Machine-learning estimates, not calculations

Within surrogate HSE06, the 1NN complex of one Mg atom in place of a host Zr atom with La substituting for Zr in HfZrO4 (space group Pc) (an ordered alloy) is found to have a complex binding energy, La_Zr(-1) + Mg_Zr(0) → La_Zr–Mg_Zr(-1) of 1.02 eV.